Output of a DFT surrogate for real and hypothetical materials (not first-principles results)

ML-r²SCAN with HSE06 band edges predicts that Nb(Hf) in HfCu₂Te₂Se in C2/m (at the allowed chemical potentials that minimize its formation energy) (remark: further charges may be stable) has an energy of defect formation with the Fermi level at the gap centre of 1.21 eV.
ML-DFT-r2SCAN predicts that melt-quenched amorphous Si₂₂.₁Ti₈.₁Al₆.₆O₄₈.₆N₁₄.₅ (remark: a learned potential made the glass) has a static relative permittivity of 8.2.
ML-DFT-r2SCAN gives Sn₂TiO₆ in P4₂/mnm (temperature: 300) a directionally averaged lattice thermal conductivity κ_l at room temperature for a monoisotopic composition (Peierls–Boltzmann equation, r2SCAN) of 19.4 W m-1 K-1.
ML-DFT-HSE06 predicts that Cs2Mg2S3 in C2/m has a predicted band gap of 3.49 eV.
ML-r²SCAN+U gives As₄Zr₃O₁₂ in I-43d a bulk modulus B of 45.9 GPa.
ML-r²SCAN+rVV10 with HSE06 band edges predicts that an orthorhombic Ru₂Si (010)/γ-Sr₂GeSe₄ (100) stack (remark: this method failed a lab check) has an n-type barrier height of 0.74 eV.
ML-DFT-r2SCAN gives Gd3Si5 on Ga2AsP(110) an interfacial energy γ of -0.12 J/m2.
ML-r²SCAN with HSE06 band edges predicts that Sᵢ in perovskite RhLaO₃ (at the allowed chemical potentials that minimize its formation energy) (remark: further charges may be stable) has an energy of defect formation with the Fermi level at the gap centre of 5.27 eV.
ML-r²SCAN and r²SCAN+rVV10 gives CaAlCd2GaTe6 in C2/c an optical permittivity ε_opt of 7.12.
ML-r²SCAN+rVV10 gives SnGaBaH in P3m1 a shear elastic modulus of 34.6 GPa.
ML-DFT-r2SCAN gives KGeO(AsO4) in Cmce an optical permittivity ε_opt of 3.09.
ML-r²SCAN+U predicts that FePO₄ in Pnma (remark: without LO-TO splitting) has a highest phonon wavenumber at q = 0 (without LO–TO splitting) of 1174 cm-1.
ML-r²SCAN and HSE06 gives TlNa7Cd2O6 in C2/m a static k value of 9.8.
ML-r²SCAN+rVV10 with HSE06 band edges predicts that a hexagonal Mg (0001)/tetragonal CaMoO₄ (001) stack (remark: this method failed a lab check) has an n-type barrier height of 0.33 eV.
ML-DFT-r2SCAN gives Co₃Pu₂Y₃B₁₂ in Pcca a room-temperature resistivity of 83 μΩ cm.
ML-DFT-r2SCAN predicts that ScRu on an O-terminated diamond (111) substrate has an interfacial energy γ of -5.90 J/m2.